Estimated by a model fitted to DFT

zinc-blende ZnTe, As interstitial carrying total charge -1 by ML-estimated r2SCAN → migration barrier 0.58 eV
InGaZnO4 [P2/m], B substituting for In and one Ga atom in an interstitial position side by side, an ordered alloy by ML-estimated HSE06 (remark: shallow levels aren't counted) → +1/0 level relative to the VBM 2.83 eV